- a-Si47C21H20N12 (ρ = 2.408 g/cm³): ML-r2SCAN (remark: a learned potential made the glass) static relative permittivity εr 10
- a-Mo56Al40H4 (ρ = 2.841 g/cm³): ML-r2SCAN (remark: a learned potential made the glass) static relative permittivity εr 17
- amorphous Ta89Ca11 oxide: ML-r2SCAN (remark: a learned potential made the glass) static relative permittivity εr 18
- amorphous 87HfO2–13Y2O3 (mol%): ML-r2SCAN (remark: a learned potential made the glass) static relative permittivity εr 19
- a-Ge36Sb6S58: ML-r2SCAN (remark: a learned potential made the glass) static relative permittivity εr 13
- a-Ge24In5Te30Se41: ML-r2SCAN (remark: a learned potential made the glass) static relative permittivity εr 15
- a-Hf0.46Si0.28Al0.13Zr0.13O0.888N0.698: ML-r2SCAN (remark: a learned potential made the glass) static relative permittivity εr 17
- amorphous 75ZrO2–21.2Nb2O5–3.8Bi2O3 (mol%): ML-r2SCAN (remark: a learned potential made the glass) static relative permittivity εr 24
- amorphous 55.1SiO2–21Al2O3–13B2O3–10.9P2O5 (mol%): ML-r2SCAN (remark: a learned potential made the glass) static relative permittivity εr 4.4
- amorphous 63.5SnO2–32.3ZnO–4.2Al2O3 (mol%): ML-r2SCAN (remark: a learned potential made the glass) static relative permittivity εr 14
- amorphous Ge60Ta16Pb15La9 oxide: ML-r2SCAN (remark: a learned potential made the glass) static relative permittivity εr 12
- amorphous 68.1Sc2O3–31.9ZrO2 (mol%): ML-r2SCAN (remark: a learned potential made the glass) static relative permittivity εr 21